Rough figures, taken from calculations and perturbed at random

Compound, Symmetry, Case, Theory, Remark, (+7/+5) CTL above the VBM [eV]
monoclinic hafnia, P21/c, defect pair of a C atom occupying an O lattice site and a Ta atom occupying a Hf lattice site, approximate hybrid DFT (HSE06), C_O–Ta_Hf(+7) may not be converged; the host may rearrange around C_O–Ta_Hf(+5); C_O–Ta_Hf(+5) may not be converged, 1.7